Surrogate-model predictions

formula & method & remark & work of separation [J/m²] \\
\hline
Fm-3m CoSi2(111) on Imm2 Cu2SnTe3(101) & ML-estimated r2SCAN+rVV10 & - & 1.52 \\
P6/mmm CoSn(10-10) deposited on Pm-3m VIr₃(100) & ML-estimated r2SCAN+rVV10 & - & 4.86 \\
I-42m Cu₂CdGeSe₄(001) deposited on Pm-3m K₃OI(100) & ML-estimated r2SCAN+rVV10 & - & 0.74 \\
P6/mmm ScB₂(11-20) deposited on R-3 MnTiO₃(01-12) & ML-estimated r2SCAN+rVV10 & this method failed a lab check: work of separation & 2.44 \\
Pnma NiSi(001) on R-3m PtCoO2(01-12) & ML-estimated r2SCAN+rVV10 & - & 2.51 \\
Pm-3m NbRh3(110) on I-42d CuInS2(110) & ML-estimated r2SCAN+rVV10 & this method failed a lab check: work of separation & 3.17 \\
Pm-3m TbMg(100) deposited on P2₁/c LaTaO₄(001) & ML-estimated r2SCAN+rVV10 & this method failed a lab check: work of separation & 1.89 \\
Fm-3m RbF(100) deposited on P4/nmm LaOF(100) & ML-estimated r2SCAN+rVV10 & - & 0.81 \\
Fd-3m TiW(110) [bcc (110)] on R-3m Y2C(0001) & ML-estimated r2SCAN+rVV10 & - & 2.76 \\
Pm-3m Ti₃AlC(110) deposited on P-4m2 InGaP₂(112) [zincblende (110)] & ML-estimated r2SCAN+rVV10 & this method failed a lab check: work of separation & 3.11 \\
P6₃/mmc MnAs(10-10) deposited on R3m MoS₂(0001) & ML-estimated r2SCAN+rVV10 & this method failed a lab check: work of separation & 0.31 \\
Fm-3m ZrB₁₂(111) deposited on R-3m KLaTe₂(0001) & ML-estimated r2SCAN+rVV10 & this method failed a lab check: work of separation & 0.56 \\